Surrogate-model predictions

estimated r²SCAN+rVV10 predicts that the interface between Hf(0001) and ScB$_2$(10$\bar{1}$1) (remark: this method has passed no lab check, and failed one on pairs that react) has a work of separation of 3.4 J/m².
estimated r²SCAN+rVV10 predicts that Pm-3m YMg(111) on Fd-3m C(111) (remark: this method failed a lab check: work of separation) has a work of separation of 4.42 J/m².
estimated r²SCAN+rVV10 predicts that hexagonal CdS(10$\bar{1}$0) covered by rhombohedral NiCl$_2$(0001) has a work of separation of 0.22 J/m².
estimated r²SCAN+rVV10 predicts that tetragonal MnAl(001) covered by cubic TaC(100) has a work of separation of 3.09 J/m².
estimated r²SCAN+rVV10 predicts that Fd-3m HfW2(100) on I4/mcm Cr5B3(101) has a work of separation of 6.04 J/m².
estimated r²SCAN+rVV10 gives the interface between Sn(100) and KBr(110) (remark: this method failed a lab check: a work of adhesion's change between two substrates) a work of separation of 0.31 J/m².
estimated r²SCAN+rVV10 predicts that fcc Ni(111) covered by orthorhombic Ta$_3$S$_2$(010) has a work of separation of 1.55 J/m².
estimated r²SCAN+rVV10 gives rhombohedral Zr$_3$O(10$\bar{1}$1) covered by tetragonal Pd$_4$Se(100) a work of separation of 4.64 J/m².
estimated r²SCAN+rVV10 predicts that hexagonal CrSi$_2$(10$\bar{1}$0) covered by cubic CoSi(110) (remark: this method failed a lab check: work of separation) has a work of separation of 4.02 J/m².
estimated r²SCAN+rVV10 predicts that P-3m1 TiSe2(0001) on P-62m CaAgAs(10-10) (remark: this method failed a lab check: work of separation) has a work of separation of 0.86 J/m².
estimated r²SCAN+rVV10 predicts that P63/mcm Ti5Si3(10-10) on R-3m B6P(10-11) (remark: this method failed a lab check: work of separation) has a work of separation of 4.84 J/m².
estimated r²SCAN+rVV10 gives orthorhombic BaCu$_2$Se$_2$(001) covered by hexagonal BaAgSb(10$\bar{1}$2) a work of separation of 1.35 J/m².